Estimates, from a fitted model

For each compound: ML-estimated shear modulus [GPa]; ML-estimated room-temperature thermal conductivity [W/(cm K)]; ML-estimated heat of formation [eV/at.]; ML-estimated melting point T_m [K]; ML-estimated Debye temperature θ_D [K]
Lu6RuSiN4 98 0.109 -1.50 2500 358
H12C10N11 3.43 0.0399 0.21 180 200
Co3Rh5 [P4/mmm] 116 0.88 0.01 1800 448
Ti0.6B0.4C0.98 [Fm-3m, cubic] 192 0.391 -0.57 2600 999
Zn3Bi2 15.1 0.0181 -0.02 730 158
Zr3GeC2 116 0.270 -1.02 2700 560
MnNb 90 0.425 -0.14 2100 433
TmP [Fm-3m] 66 0.096 -1.73 2900 344